Output of a DFT surrogate for known or invented materials

ordered HfGe₀.₃₇₅Sn₀.₆₂₅O₄ [Cm, #8]
functional: ML-DFT-r2SCAN
bulk modulus K: 210 GPa

C₁₈H₁₂N₂O₂ [C2, #5]
functional: ML-r2SCAN+rVV10
ΔHf: -0.1 eV/atom

Mg₆N₇Sc₃ [Pbca, #61]
functional: ML-DFT-r2SCAN
static dielectric constant ε0: 18

Si0.25Ge0.75/Al0.125Ga0.875As0.5625Sb0.4375 on GaAs(001)
functional: ML-HSE06 with spin–orbit coupling
remark: this method failed a lab check
valence band offset (Si₀.₂₅Ge₀.₇₅ relative to Al₀.₁₂₅Ga₀.₈₇₅As₀.₅₆₂₅Sb₀.₄₃₇₅): -0.1 eV

Mo₃Ga/α-Ga₂O₃(0001) interface
functional: ML-r2SCAN with HSE06 band edges
remark: this method failed a lab check
electron Schottky barrier: 0.9 eV

CSbTi₃(130) [Cmcm, #63]
functional: ML-DFT-r2SCAN
γ_surf: 1.4 J/m^2

Ag₂GdSi₂ [I4/mmm, #139]
functional: ML-DFT-r2SCAN
Drude plasma frequency: 4.1 eV

ordered Mg₀.₂₅Cd₀.₂₅Zn₀.₅Se [I4̄2m, #121], substitutional Cr on the Mg site
functional: ML-DFT-HSE06
remark: further charges may be stable
ε(0/-) − Ev: 2.2 eV

Y11InF36 [P1]
functional: ML-DFT-HSE06
predicted energy band gap: 8.0 eV

amorphous SiO₂/HfO₂ with a mixed-oxide dipole layer (75% Sn, 25% Eu)
functional: ML-DFT-r2SCAN
remark: a learned potential made the glass; this method failed a lab check; the HfO2 is largely crystalline
threshold voltage shift: -0.12 V

As4IrRu3O12 [Pmmm]
functional: ML-DFT-r2SCAN
bulk modulus K: 128 GPa

Ba₃Pd₃Zn [Cmcm, #63]
functional: ML-DFT-r2SCAN
modulus of rigidity: 14 GPa

Al₂BeGeN₄ [Pc, #7]
functional: ML-DFT-r2SCAN
average lattice thermal conductivity κL at 300 K without isotope scattering (Boltzmann transport equation, r2SCAN): 85 W/(m K)

Ba₃Np₂O₉Sc(010) [Cm, #8]
functional: ML-DFT-r2SCAN
ionization energy: 3.3 eV

non-crystalline 40.5Ta₂O₅–24.8B₂O₃–34.7SiO₂ (mol%)
functional: ML-r2SCAN with HSE06's shift
remark: a learned potential made the glass; this method failed a lab check
predicted optical band gap (Tauc): 5.0 eV

Y₅Sn₃/β-Ga₂O₃(100) interface
functional: ML-DFT-r2SCAN
γ_int: -4.3 J/m^2

stack of two Mo₆CuPt₆ monolayers
functional: ML-r2SCAN+rVV10
remark: this method failed a lab check
work of adhesion: 0.41 J/m^2

BiO₆PaTh [Imm2, #44]
functional: ML-DFT-r2SCAN
bulk modulus K: 165 GPa

KAsGeO5 [Pnma]
functional: ML-DFT-r2SCAN
ΔHf: -1.7 eV/atom

1L WSe₂ supported on Ru(0001)
functional: ML-r2SCAN+rVV10
unrelaxed W_sep: 1.3 J/m^2

Fd-3m MgAl2O4(100) on Pnma LaYO3(001)
functional: ML-r2SCAN+rVV10 with HSE06 band edges
valence band offset (MgAl₂O₄ relative to LaYO₃): -1.1 eV

Au₂InPd₂ [Pnna, #52]
functional: ML-DFT-r2SCAN
ΔHf: -0.3 eV/atom

HLi₂O₄P [R3̄m, #166], neutral vacancy on the P sublattice, P-rich limit
functional: ML-DFT-r2SCAN
formation enthalpy: 11.9 eV

1L GaS supported on Co(101̄0)
functional: ML-r2SCAN+rVV10 with HSE06 band edges
remark: this method failed a lab check
electron Schottky barrier: 0.7 eV

FeNaO₅Te [C2/c, #15]
functional: ML-r2SCANh
remark: without LO-TO splitting
highest-frequency Γ mode without LO–TO splitting: 852 cm⁻¹

Al₇Cu₁₆Zr₆ [Fm3̄m, #225]
functional: ML-DFT-r2SCAN
ΔHf: -0.4 eV/atom

C₇H₃AgN₂S₆(010) [P2₁/c, #14], from the bulk band edges
functional: ML-r2SCAN+rVV10
ionization energy: 5.1 eV

non-crystalline Si₅₇Te₂₂Se₂₁
functional: ML-r2SCAN+rVV10
remark: a learned potential made the glass
density (d): 3.6 g cm⁻³

I4/mmm In(101) on I-42d AgInSe2(103)
functional: ML-r2SCAN+rVV10 with HSE06 band edges
remark: this method failed a lab check
electron Schottky barrier: 0.0 eV

ordered SrTe₀.₅S₀.₅(0001) [R3̄m, #166], from the bulk band edges
functional: ML-DFT-HSE06
ionization energy: 6.0 eV

Ac3Mn4V26Si6Ir6 [Cmmm]
functional: ML-DFT-r2SCAN
bulk modulus K: 144 GPa

Rh₂Sb₃Sc [R3c, #161]
functional: ML-DFT-HSE06
predicted energy band gap: 0.0 eV